Machine-learning estimates, not calculations

Formula  Symmetry  System  Method  Remark  ε(3-/-) − E_v [eV]
monoclinic HfO2  P21/c, no. 14  Lu-vacancy pair (LuHf–VHf)  surrogate HSE06  shallow levels aren't counted  2.18